These calculated values have been blurred a little, so none is exact

We ran approximate HSE06 on the first-neighbour pair formed by a vacant W site and a vacant W site in bulk 2H-WSe2 (remark: the host may rearrange around v_W–v_W(-1)) and found that its transition level above valence band (-1/-2) is 0.36 eV.